Q: What does ML-r2SCAN+rVV10 with HSE06 band edges give for 1L ZrNCl in contact with ZrSiTe (remark: this method failed a lab check)?
A: The electron barrier is 0.34 eV.

Task: estimate the ML-r2SCAN+rVV10 result for amorphous Ti87Ta13 oxide (remark: a learned potential made the glass).
Answer: formation energy -3.25 eV/atom

Task: estimate the ML-r2SCAN result for intermetallic CdBiZn2 in R-3m, #166.
Answer: estimated band gap 0.00 eV

Task: estimate the ML-r2SCAN+U and HSE06 result for calcium copper scandium oxide (CaCu2Sc2O6) in C2/m, #12.
Answer: static permittivity 14.6

Q: What does an ML model of the study of adsorption in HSE06+D4 (starting from r2SCAN's structures) give for the (10-14) surface of Nb3Mo3Ge2 in R32?
A: The adsorption energy of Cl by HSE06+D4 is -2.68 eV.

Task: estimate the ML model of a dielectric-dependent hybrid + SOC result for β-Al1.25Ga0.75O3/β-Al1.5In0.5O3 on β-Al0.25Ga1.75O3(001) (remark: this method failed a lab check).
Answer: hole barrier from the first layer into the second 0.02 eV

Task: estimate the ML-r2SCAN+rVV10 result for AgSi2GaSe3 in R-3m (remark: without LO-TO splitting).
Answer: top optical phonon 467 cm⁻¹

Q: What does ML-r2SCAN give for a (010)-oriented surface of SrGeI4 in Cmcm, #63?
A: The ionization potential is 6.25 eV.

Q: What does ML-r2SCAN give for a (111)-oriented surface of intermetallic Nb2La4InPd4 in C2/m, #12?
A: The surface energy is 1.10 J/m².

Q: What does ML-r2SCAN, quasi-harmonic to first order give for hafnium aluminum phosphide (Hf6AlP2) in P-62m, #189?
A: The mean linear thermal expansion at 300 K by r2SCAN is 7.5 10⁻⁶/K.

Q: What does ML-r2SCAN+U give for hafnium vanadium oxide (Hf2VO6) in P42/mnm, #136?
A: The shear modulus is 109 GPa.

Task: estimate the ML-r2SCAN result for a (100)-oriented surface of intermetallic Co2MoNb in Fm-3m, #225.
Answer: surface energy 2.78 J/m²

Task: estimate the ML model of a dielectric-dependent hybrid + SOC result for CaTi0.5Ge0.5O3/KTa0.5Nb0.5O3 on LaIn0.25Y0.75O3(001) (remark: this method failed a lab check).
Answer: hole barrier from the first layer into the second -0.08 eV

Task: estimate the ML-r2SCAN+rVV10 with HSE06 band edges result for Ir(001) on Si3N4(10−10) (α-silicon nitride structure).
Answer: electron barrier 4.21 eV

Task: estimate the ML-r2SCAN result for amorphous SiO2/HfO2 with a mixed-oxide dipole layer (75% Y, 25% Sm) (remark: a learned potential made the glass; this method failed a lab check; the HfO2 is largely crystalline).
Answer: threshold shift -0.420 V

Task: estimate the ML-r2SCAN result for the TiAl3/AlGaSb2 (001) interface.
Answer: interface energy 1.14 J/m²

Task: estimate the ML model of the study of a defect (r2SCAN, against HSE06's band edges, with one trapped carrier's self-interaction removed) result for an aluminum-on-zinc substitution in zinc(II) oxide (ZnO) in Fm-3m, #225 (remark: further charges may be stable).
Answer: defect's formation energy in mid-gap, under the growth that favours it -0.94 eV

Q: What does ML-r2SCAN give for intermetallic ThScAl in Pnma, #62?
A: The estimated band gap is 0.00 eV.

Q: What does ML-HSE06 give for the (10-1) surface of Y2Se3 in C2/c (from the bulk band edges)?
A: The ionization potential is 5.78 eV.

Task: estimate the ML-r2SCAN+rVV10 result for a (121)-oriented surface of tungsten selenide (W10Se19) in Imm2, #44.
Answer: surface energy 1.01 J/m²

Task: estimate the ML-r2SCAN+rVV10 result for Ba2Sb2S5 in P3221, #154.
Answer: hole mass 0.81 m_e

Task: estimate the ML-r2SCAN with HSE06 band edges result for the IrGa/InGaP2 (001) interface (remark: this method failed a lab check).
Answer: electron barrier 0.82 eV

Q: What does ML-r2SCAN give for sodium niobium oxide (Na3Nb4O12) in R-3m, #166?
A: The bulk modulus is 135 GPa.

Task: estimate the ML-r2SCAN result for a-Sn27Ge28S45 (at.%) (remark: a learned potential made the glass).
Answer: static dielectric constant 26.7